At the ML-DFT-r2SCAN level, amorphous Al72Ti24Si4 oxide (remark: a learned potential made the glass) shows an estimated gap with tail states of 3.17 eV.